Surrogate-model predictions

formula; space group; case; functional; remark; result
alpha-Al2O3; R-3c; P_Al-V_Al pair; ML-HSE06; -; binding energy for E_F pinned at the valence band's top -0.65 eV
zinc-blende CdTe; -; nearest-neighbour configuration of Zr on the Cd sublattice and substitutional Ag on the Cd site; ML-HSE06; -; neutral complex dissociation energy 1.78 eV
monoclinic HfO2; -; Ni interstitial paired with the Hf monovacancy at nearest-neighbour distance; surrogate HSE06; shallow levels aren't counted; +2/+1 ionization level above the VBM 0.94 eV
diamond-cubic Ge; Fd-3m; In substituting for Ge paired with substitutional Si on the Ge sublattice; ML-estimated HSE06; -; binding energy associated with In_Ge(-1) + Si_Ge(0) → In_Ge–Si_Ge(-1) 0 eV
beta-Ga2O3; C2/m; Sn on the Ga sublattice directly beside the Sb_Ga substitutional defect; surrogate HSE06; -; binding energy (positive if they attract) (Sb_Ga(0) + Sn_Ga(+1) → Sb_Ga–Sn_Ga(+1)) 0.02 eV
Hf0.5Zr0.5O2 in hafnia's polar orthorhombic form, with Hf and Zr in alternate (001) planes; -; complex of Ca in place of one Zr atom and substitutional Sc on the Hf sublattice; ML-predicted HSE06; -; binding energy of the pair in charge state 0 0.76 eV
α-SnO; -; In on Sn's site next to P on O's site; ML-estimated HSE06; shallow levels aren't counted; ε(-1/-2) referenced to the valence band edge 0.48 eV
C; Fd-3m; bismuth atom occupying a carbon site next to fluorine in place of one carbon atom; surrogate HSE06; -; reaction energy gain for Bi_C(+1) + F_C(-1) → Bi_C–F_C(0) 6.44 eV
GeO2; -; N_int carrying total charge -3, α-quartz; surrogate r2SCAN; -; diffusion barrier 1.44 eV
hexagonal GaN; -; complex of Mn on the Ga site and the vanadium interstitial; surrogate HSE06; shallow levels aren't counted; (+/0) defect level above the top of the valence band 2.63 eV
zinc-blende InP; F-43m; one Cl atom in an interstitial position as a nearest neighbour of the La_In substitutional defect; surrogate HSE06; -; neutral complex dissociation energy 0.31 eV
zincite (ZnO); -; Ni interstitial directly beside one Al atom in place of a host Zn atom; ML-predicted HSE06; shallow levels aren't counted; +3/+2 level below the conduction band minimum 2.18 eV